Estimates, from a fitted model

ML-estimated static dielectric constant
GaP0.38As0.62 (F-43m), 12.3
SrSnSeS2, 14.4
ScNb2PO5, 28.7
Sr5Ru2Cl2O9, 10.3
PbMgO3 (Pbam), 15.0
Zr0.96Ti0.04O2, 27.1
Ba3CeScGa12O24, 12.8
BaZrSi3S9, 10.7